A fitted model's guesses for materials that may not exist:

With ML-DFT-r2SCAN, we obtain for MgCr2S4 (space group Fd-3m) (at 300 K) a monoisotopic lattice thermal conductivity of 21.4 W/(m K). Calculations on Pt(001)/VC(110) with ML-r²SCAN+rVV10 (remark: this method failed a lab check) yield a work of separation of 4.76 J/m2. Calculations on crystalline Pt3Hf on an a-HfO2 substrate with ML-DFT-r2SCAN (remark: a learned potential made the glass; this method failed a lab check) yield an effective work function of 4.50 eV. With ML-r²SCAN+D4, we obtain for hexagonal KO12Se2V3 (space group P63) (temperature: 300) an isotopically pure average lattice thermal conductivity at 300 K (r2SCAN, BTE) of 1.50 W/(m K). With ML-r²SCAN with HSE06 band edges, we obtain for phosphorus replacing arsenic (P_As) in cubic gallium monoarsenide (GaAs) (space group F-43m) (remark: further charges may be stable) a charge-state transition level (+1/0) referenced to the VBM of 0.01 eV. With ML-r²SCAN+rVV10, we obtain for Pm-3m TiRu(110) on Fm-3m Cu(110), fit 3 (remark: this method failed a lab check) a work of separation of 3.76 J/m2. Calculations on a film of PdSn4 on 4H-SiC(000-1) with ML-r²SCAN with HSE06 band edges (remark: this method failed a lab check) yield a Schottky barrier Φn of 2.43 eV. Calculations on the KxNa1−xNbO3 (x = 0.5)–NaTaO3 heterointerface, (001) orientation, at the in-plane lattice constant of BaTiO3 with an ML model of a dielectric-dependent hybrid + spin-orbit coupling (remark: this method failed a lab check) yield a conduction-band offset (second layer minus the first layer) of 0.87 eV. Calculations on cubic CNb3Re2(310) surface (space group P4132) with ML-DFT-r2SCAN yield a work function Φ of 3.94 eV. With ML-DFT-r2SCAN, we obtain for BaCaGd2Sb2Se2 (space group I4/mmm) a formation energy per atom of -1.78 eV atom⁻¹. Calculations on PtSn2 on AlGaSb2(001) with ML-r²SCAN with HSE06 band edges (remark: this method failed a lab check) yield a Schottky barrier Φn of 0.50 eV. Calculations on Pt3Ga on InAlAs2(110) with ML-r²SCAN with HSE06 band edges (remark: this method failed a lab check) yield a Schottky barrier Φn of 0.61 eV. With ML-r²SCAN+U and HSE06, we obtain for rhombohedral barium fluorogermanate (BaGeF6) (space group R-3) a low-frequency dielectric constant of 7.9. With ML-DFT-r2SCAN, we obtain for triclinic Ba8Mn3Pd2Sn2Ti2 (space group P-1) a formation energy per atom of -0.27 eV atom⁻¹. With ML-r²SCAN with HSE06 band edges, we obtain for a sulfur antisite on the yttrium site (S_Y) in orthorhombic BaS4Y2 (space group P222) (remark: further charges may be stable) a charge-state transition level (0/-1) referenced to the VBM of 1.21 eV. Calculations on the (001) face of monoclinic hafnium tungstate (HfW2O8) (space group C2/c) with ML-DFT-r2SCAN yield an ionisation energy of 8.63 eV.